Machine-learning estimates, not calculations

We ran ML-predicted r2SCAN+rVV10 on the tetragonal MnAl(001)/tetragonal Hf2Si(001) interface and found that its work of separation is 4.11 J/m². We ran ML-predicted r2SCAN+rVV10 on the cubic YAg(110)/cubic Ge(110) interface (remark: this method failed a lab check: work of separation) and found that its work of separation is 2.42 J/m².